According to ML-r²SCAN+rVV10, monolayer MoS$_2$ on a graphite electrode has a W$_{ad}$ (unrelaxed) of 0.34 J/m^2.